CCu5 (space group Cmmm, no. 65) by ML-r2SCAN -> plasma frequency ωp 5.28 eV
Sn4Cu4Rh (space group P1, no. 1) by ML-r2SCAN -> plasma frequency ωp 4.68 eV